Estimates, from a fitted model

Columns: ML-estimated polycrystalline Young's modulus [GPa]; ML-estimated hardness [GPa]
Ta7Pd6: 220 4.33
Au0.42Pt0.58: 150 1.45
Lu3TaO7: 220 10.1
HfTi2O7: 240 10.1
Ba0.42Cd7.8Ni4Si4.2: 110 4.85
La3MnAs5: 90 3.73
ZrSn4Se6: 47 1.05
Pc CaLaMgS6Ta: 80 3.31
RhAs4: 180 8.2
CsPrB3H5: 56 3.62
Mn2.8Ge1.2N0.86: 190 7.1
Pm-3n PbNi3: 150 3.49
SrLi2Mn2Si2: 90 3.90
Ti2V2NO3: 260 10.4
Ti3InGaN: 210 4.80
HfV2Se7: 45 2.00